Estimated by a model fitted to DFT

| Crystal | Space group | System | Functional | Result |
|---|---|---|---|---|
| monoclinic HfO₂ | P2₁/c, no. 14 | niobium–manganese complex (Nb_Hf–Mnᵢ) | ML-HSE06 hybrid DFT | complex binding energy for neutral defects (isolated defects minus complex) 0.45 eV |
| 4H-SiC | - | silver–chromium complex (Ag_C–Crᵢ) | surrogate HSE06 hybrid DFT | complex binding energy for EF at the CBM (isolated defects minus complex) 1.46 eV |